Learned estimates of DFT results for materials that may not exist (not calculations)

ML-r2SCAN gives Ni6InAs [P4/mmm] a plasma energy of 2.25 eV.
ML-r2SCAN predicts that NbWGe2 [Imm2] has a plasma energy of 3.71 eV.